# Values estimated by a neural network (not simulated directly)

ML-B3LYP run on As2Te2O9 [R-3c] (remark: without LO-TO splitting) finished: highest phonon wavenumber at q = 0 (without LO–TO splitting) = 854 cm-1